{"compound": "La2SF4", "space_group": "R-3m", "method": "ML-r2SCAN", "hole eff. mass (ab plane) [m_0]": 1.48}
{"compound": "Ba4AlWReO12", "space_group": "R3m", "method": "ML-r2SCAN", "hole eff. mass (ab plane) [m_0]": 3.5}
{"compound": "AgZnGaF6", "space_group": "P-31c", "method": "ML-r2SCAN", "hole eff. mass (ab plane) [m_0]": 7.5}
{"compound": "K3RbAl16In4Te24S8", "space_group": "R3m", "method": "ML-r2SCAN", "hole eff. mass (ab plane) [m_0]": 1.16}